Estimates, from a fitted model

For each compound: ML-estimated shear modulus μ [GPa]; ML-estimated room-temperature thermal conductivity [W/(cm K)]; ML-estimated linear coefficient of thermal expansion [ppm/°C]; ML-estimated fusion temperature [K]; ML-estimated formation enthalpy [eV/atom]
Ba0.42Ni4Sb10.17Sn1.83, 43.0 0.120 13.2 1028 -0.25
Tm11Ga9Pt4, 47.7 0.116 12.7 1674 -0.95
Ruddlesden–Popper Pr2SrAl2O7, 105 0.0383 9.6 2060 -3.60
Ba0.28La1.72NiO4, 67 0.0229 12.7 2134 -2.95
SrGe3Te4, 20.3 0.0091 17.8 993 -0.53
HfTeAs, 60 0.0230 10.5 1745 -0.90
Ta2W5, 131 1.07 5.3 3295 -0.09
Cd0.38Ag3.62 [Fm-3m], 29.0 2.35 19.6 1137 -0.02
Mn2GeC, 76 0.139 13.5 1422 -0.14
HfV, 32.4 0.150 7.6 1826 -0.06
ErAl4Pd, 60 0.296 13.4 1463 -0.64
Tb5I2In4, 28.3 0.106 14.9 1645 -0.90
Rh0.91S1.8O0.2, 50 0.055 9.2 1379 -0.53
NbCu3, 58 0.414 12.4 1383 0.00
AgIn(GeO3)2, 42.7 0.0351 6.4 1406 -1.67
La5Ti3N8, 80 0.083 10.4 2115 -1.71
EuHo2S4, 36.4 0.0151 10.8 1897 -2.40
VNi, 83 0.369 10.6 1645 -0.13
Mn0.18Ti2.82Al1.1C1.8, 120 0.242 8.9 2287 -0.79
Re3P7, 144 0.176 6.0 1933 -0.47
LiNiBN2, 47.7 0.114 12.1 1486 -0.66
Nd4MnO7, 62 0.0214 10.1 2115 -3.47
Mn5Si0.35P0.65B2, 115 0.096 11.9 1682 -0.44
IrNi3, 97 0.63 10.5 1759 0.01